{"compound": "amorphous Si47C27Zn22Al4 oxide", "method": "ML-r2SCAN+rVV10", "remark": "a learned potential made the glass", "material density [g/cc]": 2.85}
{"compound": "amorphous In₀.₆₄Sr₀.₂₅Sn₀.₁₁O₁.₄₃", "method": "ML-r2SCAN+rVV10", "remark": "a learned potential made the glass", "material density [g/cc]": 6.18}
{"compound": "amorphous Se₀.₇₁In₀.₂Sb₀.₀₉", "method": "ML-r2SCAN+rVV10", "remark": "a learned potential made the glass", "material density [g/cc]": 5.15}
{"compound": "amorphous In₀.₇₁Zr₀.₁₅Si₀.₁₄O₁.₆₅", "method": "ML-r2SCAN+rVV10", "remark": "a learned potential made the glass", "material density [g/cc]": 6.03}
{"compound": "amorphous Zr₀.₆₂Si₀.₂₄Bi₀.₁₄O₁.₉₃", "method": "ML-r2SCAN+rVV10", "remark": "a learned potential made the glass", "material density [g/cc]": 5.24}
{"compound": "amorphous Te₀.₅₅Ga₀.₃Se₀.₀₈Ge₀.₀₇", "method": "ML-r2SCAN+rVV10", "remark": "a learned potential made the glass", "material density [g/cc]": 5.29}
{"compound": "amorphous Fe₀.₃₈Co₀.₃₅B₀.₂₇", "method": "ML-DFT-r2SCAN", "remark": "a learned potential made the glass", "material density [g/cc]": 7.66}
{"compound": "amorphous Si78Al12Li10 oxide", "method": "ML-r2SCAN+rVV10", "remark": "a learned potential made the glass", "material density [g/cc]": 2.28}